| Crystal | Space group | Method | Plasma energy [eV] |
|---|---|---|---|
| HfCaHo2P4 | P2/m | ML-r2SCAN | 1.95 |
| Ag2FeY5 | Pbam | ML-r2SCAN | 1.92 |
| CaAlGe | P-6m2 | ML-r2SCAN | 4.17 |
| Zn8In3Co4Bi21Rh28 | Pmma | ML-r2SCAN | 2.46 |
| Ni2MnGe3 | I4/mmm | ML-r2SCAN | 4.05 |
| In2SiSbTe4 | P2/m | ML-r2SCAN+rVV10 | 4.03 |
| MoSc4C4N | R-3m | ML-r2SCAN | 3.05 |
| La3Ir4Zn7 | P42/m | ML-r2SCAN | 3.12 |
| Sn3Cu2Te4Se3 | P63/mcm | ML-r2SCAN+rVV10 | 1.54 |
| Zn2PtRhCo2Ti2 | P-4m2 | ML-r2SCAN | 3.26 |
| Ti2MnRh3 | Fmmm | ML-r2SCAN | 3.15 |
| Tl5PbSi3 | C2/c | ML-r2SCAN | 2.93 |